Machine-learning estimates, not calculations

rhombohedral LaAlO3, nearest-neighbour pair of Mg on the La sublattice and the Sb-on-Al substitution
functional: ML-predicted HSE06
fixed-charge binding energy for Mg_La(+1) + Sb_Al(+2) → Mg_La–Sb_Al(+3): 0.13 eV

GaP, C substituting P and migrating via a P vacancy [+2], zinc-blende
functional: ML-estimated HSE06
migration barrier: 2.49 eV

silicon, complex of an iron interstitial and a manganese interstitial
functional: ML-predicted HSE06
remark: shallow levels aren't counted
thermodynamic +1/0 level above the valence band: 1.02 eV

m-ZrO2, nearest-neighbour pair of a single Sr atom replacing Zr and the Te_O substitutional defect
functional: surrogate HSE06
remark: shallow levels aren't counted
+2/0 level relative to the VBM: 1.77 eV

monoclinic HfO2, La on the Hf site next to an O atom at an interstitial site
functional: estimated HSE06
binding energy (positive if they attract) (between neutral defects): 1.09 eV

TiO2 (I41/amd), mobile interstitial P, q = -1, anatase
functional: estimated r2SCAN
activation energy for migration: 1.38 eV

theta-Al2O3 (C2/m), one N atom in an interstitial position with the Re-on-Al substitution as its nearest neighbour
functional: surrogate HSE06
defect-pair binding energy for Re_Al(+1) + N_i(-1) → Re_Al–N_i(0): 1.46 eV

zinc-blende GaAs, P at a site normally held by Ga and the F interstitial on neighbouring sites
functional: estimated HSE06
charge-conserving binding energy for P_Ga(0) + F_i(-1) → P_Ga–F_i(-1): 0.39 eV

zinc-blende InP, interstitial Li beside Nb on the In site
functional: surrogate HSE06
binding energy (positive if they attract) (between neutral defects): 0.16 eV

litharge-type SnO, Hf occupying one Sn site in the first coordination shell of substitutional Al on the Sn site
functional: ML-estimated HSE06
remark: shallow levels aren't counted
E(+1/0) − E_VBM: 0.26 eV

rock-salt MgO, Ga_Mg substitutional defect as a nearest neighbour of a single Cl interstitial
functional: ML-predicted HSE06
reaction energy gain for Ga_Mg(-1) + Cl_i(-1) → Ga_Mg–Cl_i(-2): 0.36 eV

4H-SiC (P63mc), Au-on-Si substitution and Ni on the Si sublattice on neighbouring sites
functional: estimated HSE06
binding energy (positive if they attract) (Au_Si(0) + Ni_Si(0) → Au_Si–Ni_Si(0)): 0.53 eV

α-quartz SiO2, P_Si-S_O pair
functional: surrogate HSE06
binding energy of the neutral pair: 0.74 eV

alpha-GaN, nearest-neighbour pair of the C_i defect and an interstitial Cl atom
functional: ML-predicted HSE06
pair binding energy (C_i(+1) + Cl_i(+1) → C_i–Cl_i(+2)): 0.44 eV

InGaZnO4 (P2/m), La_Zn-Mg_Zn pair, an ordered alloy
functional: ML-estimated HSE06
defect-pair binding energy for La_Zn(+1) + Mg_Zn(0) → La_Zn–Mg_Zn(+1): 0.07 eV

La2O3 (P-3m1), Lu migration by the vacancy mechanism, hexagonal, on La's site, paired with a vacancy of La, charge -3
functional: estimated r2SCAN
long-range migration barrier: 1.87 eV

AlAs (F-43m), mobile interstitial La [+3], zinc-blende
functional: ML-estimated HSE06
migration barrier: 1.61 eV

cubic BN, iodine replacing a nitrogen atom next to substitutional tungsten on the boron sublattice
functional: ML-predicted HSE06
pair binding energy at total charge +2: 1.07 eV

ZrSiO4, Ta interstitial, q = +3, zircon-type
functional: ML-estimated r2SCAN
kinetic barrier to long-range diffusion: 0.63 eV

tetragonal rutile SnO2, complex of Li on the Sn site and substitutional Mo on the Sn sublattice
functional: surrogate HSE06
equilibrium binding energy at the valence band's top: 0.19 eV

zinc-blende ZnSe (F-43m), substitutional P on the Zn site as a nearest neighbour of Ca occupying one Zn site
functional: estimated HSE06
pair binding energy for a Fermi level at the conduction band's bottom: 0.32 eV

CaF2 (Fm-3m), complex of substitutional Si on the Ca sublattice and the F vacancy
functional: ML-predicted HSE06
remark: shallow levels aren't counted
-1/-2 ionization level above the VBM: 8.55 eV

α-quartz GeO2 (P3121), O monovacancy immediately neighbouring the C_i defect
functional: ML-estimated HSE06
neutral binding energy: 1.53 eV

wurtzite ZnO, complex of carbon at a zinc site and silicon at a zinc site
functional: surrogate HSE06
binding energy (positive if they attract) (C_Zn(+2) + Si_Zn(+2) → C_Zn–Si_Zn(+4)): -0.99 eV

cuprite (Cu2O), nearest-neighbour pair of a single Hf atom replacing Cu and the In_Cu substitutional defect
functional: estimated HSE06
binding energy (positive if they attract) (Hf_Cu(+1) + In_Cu(0) → Hf_Cu–In_Cu(+1)): 0.24 eV

2H-WS2 (P63/mmc), one Mo atom in place of a host W atom and C substituting for S side by side
functional: ML-HSE06
binding energy (positive if they attract) (Fermi level at the conduction band's bottom): -0.16 eV

HfZrO4 (Pc), complex of an In_Zr substitution and strontium at a hafnium site, an ordered alloy
functional: ML-estimated HSE06
fixed-charge binding energy for In_Zr(0) + Sr_Hf(+1) → In_Zr–Sr_Hf(+1): 0.55 eV

zinc-blende SiGe (F-43m), Ga on Ge's site next to Zn on Ge's site, an ordered alloy
functional: ML-predicted HSE06
binding energy with pair and constituents neutral: -0.02 eV

YF3 (Pnma), S migration by the vacancy mechanism, orthorhombic, on F's site, paired with a vacancy of F, charge +2
functional: ML-r2SCAN
migration barrier: 1.14 eV

wurtzite AlN, Sr on Al's site next to interstitial Cr
functional: surrogate HSE06
remark: shallow levels aren't counted
transition level above valence band (+1/0): 2.63 eV

BAs (F-43m), interstitial Ru atom with charge +2, zinc-blende
functional: estimated HSE06
migration barrier: 2.23 eV

hafnon (HfSiO4), complex of gallium at a silicon site and yttrium in place of one silicon atom
functional: ML-HSE06
binding energy associated with Ga_Si(0) + Y_Si(+2) → Ga_Si–Y_Si(+2): 0.45 eV